Estimates from a network trained on simulations for possibly hypothetical materials.

[ML-r2SCAN with HSE06 band edges] YCu2 on AlP(110) (remark: this method failed a lab check): ΦBn = 0.5 eV
[ML-DFT (r2SCAN)] amorphous P₂O₅-doped Al₂O₃ (15 mol% P₂O₅) (remark: a learned potential made the glass): low-frequency dielectric constant = 7.4
[ML-DFT (r2SCAN)] cubic palladium sulfide Pd₁₃S₃ (Fd3̄m, cubic), (111) surface: work function = 4.9 eV
[ML-DFT (r2SCAN)] amorphous hafnium oxide–InRu interface (remark: a learned potential made the glass; this method failed a lab check): metal gate effective work function = 3.9 eV
[ML-r2SCAN+rVV10 with HSE06 band edges] Ga(010) on LaInO3(001) (orthorhombic perovskite structure): ΦBn = 1.2 eV
[ML-r2SCAN+U+rVV10] CuMg4O5 (P-1), (12-2) surface: VBM depth below vacuum = 4.9 eV
[ML-r2SCAN+rVV10] Ga2F4 (P21/c), (10-1) surface: surface energy σ = 0.4 J m⁻²
[ML-DFT (r2SCAN)] amorphous Bi₂O₃-BaO (42.5 mol% BaO, balance Bi₂O₃) (remark: a learned potential made the glass): low-frequency dielectric constant = 18
[ML-r2SCAN with HSE06's shift] amorphous Te57Bi23Al20 oxide (remark: a learned potential made the glass; this method failed a lab check): estimated optical gap E_opt from Tauc extrapolation = 3.7 eV
[ML-DFT (r2SCAN)] orthorhombic intermetallic SrZnMg₂ (Cmcm, orthorhombic): rigidity modulus = 18 GPa
[ML-DFT (r2SCAN)] monoclinic lithium iron telluride LiFeTe₂ (Pc, monoclinic): isotopically pure average lattice thermal conductivity at 300 K (r2SCAN, BTE) = 2.8 W/m-K
[ML-r2SCAN with HSE06 band edges] gadolinium monosilicide/AlGaN₂(0001̄) Schottky junction (remark: this method failed a lab check; 4f levels left out): ΦBn = 1.8 eV
[ML-r2SCAN+U] triclinic hafnium vanadium oxide Hf₃V₄O₁₆ (P1̄, triclinic), evaluated at temperature T = 300 K: lattice thermal conductivity κl in the absence of isotopic disorder = 2.0 W/m-K
[ML-r2SCAN+rVV10 with HSE06 band edges] P6̄m2 tungsten mononitride (0001) contact on Pca2₁ hafnium oxide (100) (remark: this method failed a lab check): ΦBn = 1.8 eV
[ML-DFT (r2SCAN)] orthorhombic RbNaKAlO₃ (Pnma, orthorhombic): incompressibility = 55 GPa
[ML-r2SCAN+rVV10 with HSE06 band edges] Fm3̄m sodium fluoride (100)/P6₃/m silicon nitride (101̄0) heterojunction: VBM of NaF relative to Si₃N₄ = -4.1 eV
[ML-r2SCAN+rVV10] Sn8SbTe3AsSe3 (P1): plasma energy = 2.3 eV
[ML-r2SCAN with hybrid band edges] amorphous lutetium pyrosilicate/gallium nitride interface (remark: a learned potential made the glass; this method failed a lab check): conduction band discontinuity (barrier for electrons) = 2.8 eV
[ML-r2SCAN+U] triclinic VMoO₅F (P1̄, triclinic): incompressibility = 35 GPa
[ML-DFT (r2SCAN)] Rh with Cd in solid solution (750 K): grain boundary segregation free energy = -0.6 eV
[ML-RPBE] Nb4ScAs4 (I4/m), (110) surface: E_ads(H) from RPBE = 0.1 eV
[ML-DFT (r2SCAN)] SiNi3 (I4/mmm), (116) surface: work function = 4.9 eV
[ML-r2SCAN+U and PBEsol+U] rhombohedral strontium titanium oxide SrTiO₃ (R3c, rhombohedral): ion-clamped dielectric constant = 5.9
[ML-DFT (r2SCAN)] orthorhombic CuB₂O₄ (Imma, orthorhombic), (001) surface, from the bulk band edges: VBM depth below vacuum = 7.7 eV